Compound & Method & Remark & Electron Schottky barrier [eV] \\
\hline
Al(111)/AlAs(110) Schottky contact, lattice match 3 & ML-r2SCAN+rVV10 with HSE06 band edges & this method failed a lab check & 0.84 \\
Ti6O(10-10)/InGaN2(100) [wurtzite (11-20)] Schottky contact & ML-r2SCAN+rVV10 with HSE06 band edges & this method failed a lab check & -0.27 \\
V2AlC(0001)/Te(10-10) Schottky contact & ML-r2SCAN+rVV10 with HSE06 band edges & this method failed a lab check & 0.32 \\
Cu(100)/BaCu2Se2(100) Schottky contact & ML-r2SCAN+rVV10 with HSE06 band edges & this method failed a lab check & 0.91 \\
LaCu2(0001)/LiF(100) Schottky contact & ML-r2SCAN+rVV10 with HSE06 band edges & this method failed a lab check & 5.25 \\
P-6m2 NbN(10-10) on Fm-3m Cs2TeCl6(111) & ML-r2SCAN+rVV10 with HSE06 band edges & this method failed a lab check & 2.10 \\
IrO2(110)/ZnSnO3(11-20) Schottky contact & ML-r2SCAN+rVV10 with HSE06 band edges & this method failed a lab check & 0.69 \\
Au(110)/RuIn3(101) Schottky contact & ML-r2SCAN+rVV10 with HSE06 band edges & this method failed a lab check & 0.27 \\
ZrPtGe(100)/Sm2O2Se(01-11) Schottky contact & ML-r2SCAN+rVV10 with HSE06 band edges & this method failed a lab check; 4f levels left out & 0.62 \\
I4/m Ti5Se4(100) on I222 Ag2BaSnSe4(001), fit 4 & ML-r2SCAN+rVV10 with HSE06 band edges & this method failed a lab check & 0.38 \\
TbTe(100)/BaAgAs(11-20) [P63/mmc] Schottky contact, lattice match 3 & ML-r2SCAN+rVV10 with HSE06 band edges & this method failed a lab check; 4f levels left out & 0.09 \\
Pm-3m YZn(100) on P21/c Bi2O3(010) & ML-r2SCAN+rVV10 with HSE06 band edges & this method failed a lab check & 0.83 \\
hexagonal NbN(10-11)/tetragonal GeO2(110) Schottky contact & ML-r2SCAN+rVV10 with HSE06 band edges & this method failed a lab check & 0.16 \\
Ni2Si(101)/BaMg2As2(10-11) Schottky contact & ML-r2SCAN+rVV10 with HSE06 band edges & this method failed a lab check & 0.54 \\
BaPd(010)/ZnSiN2(010) Schottky contact & ML-r2SCAN+rVV10 with HSE06 band edges & this method failed a lab check & 2.33 \\
Im-3m Ta(110) on Fm-3m KF(100) & ML-r2SCAN+rVV10 with HSE06 band edges & this method failed a lab check & 1.30 \\
PtCoO2(0001)/hexagonal GaN(10-10) Schottky contact & ML-r2SCAN+rVV10 with HSE06 band edges & this method failed a lab check & 1.58 \\
Pbcn W2C(010) on P-4m2 Ga2SbP(100) [zincblende (110)], fit 3 & ML-r2SCAN+rVV10 with HSE06 band edges & this method failed a lab check & 0.60 \\
CoSn(10-10)/RuGe(100) Schottky contact & ML-r2SCAN+rVV10 with HSE06 band edges & this method failed a lab check & 0.36 \\
P42/n Hf3Ge(110) on Pnma Nd2TiO5(001) & ML-r2SCAN+rVV10 with HSE06 band edges & this method failed a lab check; 4f levels left out & 0.74 \\
Ir(110)/Li2O(111) Schottky contact & ML-r2SCAN+rVV10 with HSE06 band edges & this method failed a lab check & 3.57 \\
I41md NbAs(001) on Fm-3m KBr(100) & ML-r2SCAN+rVV10 with HSE06 band edges & this method failed a lab check & 0.61 \\
NbGa3(001)/RbErS2(0001) Schottky contact, lattice match 2 & ML-r2SCAN+rVV10 with HSE06 band edges & this method failed a lab check; 4f levels left out & 2.97 \\
Fm-3m Ag(110) on P42/mnm MgSb2O6(001) & ML-r2SCAN+rVV10 with HSE06 band edges & this method failed a lab check & 0.97 \\
P63/mmc Ti2GaC(0001) on R-3m Ca2PI(10-14), fit 4 & ML-r2SCAN+rVV10 with HSE06 band edges & this method failed a lab check & 0.11 \\
P-6m2 WN(10-12) on Pm-3m CaSnO3(100) & ML-r2SCAN+rVV10 with HSE06 band edges & this method failed a lab check & 0.09 \\
Hf5Te4(110)/cubic ZnS(110) Schottky contact & ML-r2SCAN+rVV10 with HSE06 band edges & this method failed a lab check & 1.01 \\
HfW2(100)/ZnP2(001) Schottky contact & ML-r2SCAN+rVV10 with HSE06 band edges & this method failed a lab check & 0.83 \\
PrHg(110)/Sr2Sn(001) Schottky contact & ML-r2SCAN+rVV10 with HSE06 band edges & this method failed a lab check; 4f levels left out & 0.31 \\
NbP(001)/AlN(11-20) Schottky contact, lattice match 2 & ML-r2SCAN+rVV10 with HSE06 band edges & this method failed a lab check & 2.63 \\
PtCoO2(01-12)/CuInSe2(101) Schottky contact & ML-r2SCAN+rVV10 with HSE06 band edges & this method failed a lab check & 0.04 \\
WN(0001)/Ta3N5(001) Schottky contact & ML-r2SCAN+rVV10 with HSE06 band edges & this method failed a lab check & 0.14 \\